Neural-network predictions for possibly hypothetical materials:

Q: What does ML-DFT (r2SCAN) give for a neutral Ir vacancy in Y5ZrIr2N14O7 (space group P21/m) (Ir-rich)?
A: The formation energy is 1.79 eV.

Task: estimate the ML-DFT (r2SCAN) result for a neutral Zr vacancy (VZr) in C3Ti5Zr (space group C2/m, No. 12) (Zr-rich).
Answer: formation energy 4.81 eV